Properties predicted by machine learning for materials that may not exist

Crystal & Symmetry & Case & Method & Remark & Result \\
\hline
FeCoIn2 & No. 123 & Co vacancy hopping, path: the easiest & ML-r²SCAN on a learned potential's paths & - & migration barrier E_m 1.41 eV \\
cubic Tl2O3 & - & - & ML-r2SCAN & - & shear modulus G 33.6 GPa \\
Pb3Mo2O7 & No. 9 & - & ML-r²SCAN+U and HSE06 & - & ε(0) 39.3 \\
Co & No. 194 & Mn in dilute solid solution & ML-r2SCAN & - & E_sol relative to the pure solute element 0.21 eV \\
1L phosphorene on an Ir(100) electrode & - & - & ML-r²SCAN+rVV10 with HSE06 band edges & this method failed a lab check & n-type SBH 0.28 eV \\
RbKNaYF6 & No. 4 & - & ML-HSEsol & - & predicted VBM–CBM gap 8.86 eV \\
Al3Co deposited on amorphous Al2O3 & - & - & ML-r2SCAN & a learned potential made the glass; this method failed a lab check & effective work function (EWF) 3.68 eV \\
SiPSe & No. 14 & - & ML-r²SCAN+rVV10 & - & predicted VBM–CBM gap 2.00 eV \\
(010) RaV2O6 surface & No. 13 & - & ML-r²SCAN+rVV10 & - & valence band maximum below the vacuum level 6.99 eV \\
Ru3W4Se12S3 & No. 160 & - & ML-r²SCAN+D4 & - & bulk modulus B_0 45.4 GPa \\
RhSiGa4 & I4/mcm & - & ML-r2SCAN & - & plasma frequency 4.56 eV \\
amorphous SiO2/HfO2 with an oxide layer of Bi & - & - & ML-r2SCAN & a learned potential made the glass; this method failed a lab check; the HfO2 is largely crystalline & ΔV_th -0.719 V \\
Na2Mg(SO4)2·2H2O & P-1 & - & ML-r2SCAN & - & ε(0) 6.36 \\
amorphous Mg35.7Ge10.7O46.6N7 & - & - & ML-r2SCAN & a learned potential made the glass & formation energy -2.36 eV atom⁻¹ \\
Sr2InMoO5N & No. 36 & - & ML-HSE06 & - & optical permittivity ε_opt 3.75 \\
Ga4AlSb5 & R3m & Mg on Ga's site & ML-HSE06 & further charges may be stable & acceptor level (0/−) above E_v 0.01 eV \\
In0.25Ga0.75As/In0.3125Al0.375Ga0.3125As on GaAs(001) & - & - & ML-HSE06 with spin–orbit coupling & this method failed a lab check & CBM of In0.3125Al0.375Ga0.3125As relative to In0.25Ga0.75As 0.32 eV \\
amorphous Te38.7O29.4N31.9 & - & - & ML-r²SCAN with HSE06's shift & a learned potential made the glass; this method failed a lab check & predicted Tauc gap energy E_T 2.37 eV \\
ordered Sn0.5Ge0.5F3 & No. 15 & - & ML-r2SCAN & - & hole effective mass m_h* 2.93 m0 \\
AlSb(001) with a HfNi2Si2 overlayer & - & - & ML-r2SCAN & - & specific interface energy γ_i 1.16 J/m2 \\
KAgH4Se2I2 & No. 4 & - & ML-r²SCAN+rVV10 & - & effective mass of electrons 0.38 m0 \\
tetragonal RbAlF4(100) on hexagonal InGaO3(0001) & - & - & ML-r²SCAN+rVV10 with HSE06 band edges & - & VBM of RbAlF4 relative to InGaO3 -2.39 eV \\
cubic BaF2(111) covered by tetragonal Hf2Si(101) & - & - & ML-r²SCAN+rVV10 with HSE06 band edges & this method failed a lab check & n-type SBH 1.76 eV \\
amorphous HfB (atomic ratio Hf:B = 12:88) & - & - & ML-r2SCAN & a learned potential made the glass & formation energy -0.21 eV atom⁻¹ \\